- SiO2 [I-42d], N on O's site, in the growth that favours it most: ML-r2SCAN with HSE06 band edges (remark: further charges may be stable) formation energy with Fermi level at valence band top (charge 0) 2.55 eV
- CO8Y4 [C2/m, No. 12], N-for-O substitution, at the chemical potential limit most favorable to the defect: ML-r2SCAN with HSE06 band edges (remark: further charges may be stable) formation energy with Fermi level at valence band top (charge 0) 3.37 eV